Machine-learning estimates for materials that may not exist (not simulated directly)

ML-r2SCAN gives a dilute Ni solute in Cu (Fm-3m) a solution enthalpy referenced to the pure solute element of 0.08 eV. ML-r2SCAN predicts that dilute-limit Ba incorporation in fcc Zn has a solution enthalpy referenced to the pure solute element of 2.59 eV. ML-r2SCAN+rVV10 gives a dilute Sn solute in Sb (R-3m) a solution enthalpy referenced to the pure solute element of 0.05 eV. ML-r2SCAN gives dilute-limit Fe incorporation in Au (Fm-3m) a solution enthalpy referenced to the pure solute element of 0.48 eV. ML-r2SCAN predicts that a dilute Sn solute in Al (Fm-3m) has a solution enthalpy referenced to the pure solute element of 1.14 eV. ML-r2SCAN gives dilute-limit Ag incorporation in body-centered cubic Mo a solution enthalpy referenced to the pure solute element of 1.98 eV. ML-r2SCAN predicts that dilute-limit Ag incorporation in W (I-43m) has a solution enthalpy referenced to the pure solute element of 2.70 eV. ML-r2SCAN predicts that dilute-limit Cu incorporation in Ti (P6/mmm) has a solution enthalpy referenced to the pure solute element of 0.43 eV. ML-r2SCAN gives dilute-limit Ru incorporation in Fe (Im-3m) a solution enthalpy referenced to the pure solute element of 0.37 eV. ML-r2SCAN gives a dilute Ga solute in Zr (Im-3m) a solution enthalpy referenced to the pure solute element of -0.92 eV. ML-r2SCAN predicts that dilute-limit Mo incorporation in fcc Co has a solution enthalpy referenced to the pure solute element of 0.56 eV. ML-r2SCAN gives dilute-limit Zn incorporation in In (I4/mmm) a solution enthalpy referenced to the pure solute element of 0.41 eV.